Surrogate-model predictions

ML-estimated HSE06 gives a nitrogen atom occupying an oxygen site next to substitutional sodium on the hafnium sublattice in monoclinic HfO2 a binding energy (Fermi level at mid-gap) of -0.95 eV.
ML-HSE06 predicts that the Mg-on-Al substitution immediately neighbouring one Mn atom in an interstitial position in 2H-AlN (remark: shallow levels aren't counted) has a position of the +2/+1 level above the VBM of 1.34 eV.